Surrogate-model predictions for known or invented materials (not calculations).

Q: What does ML-r2SCAN+rVV10 with HSE06 band edges give for an Al (111) coating on Y2SiO5 (−111) (X2 oxyorthosilicate type)?
A: The ΦBn is 2.18 eV.

Task: estimate the ML-r²SCAN result for BaLaSnGe (space group Amm2).
Answer: predicted band gap 0.00 eV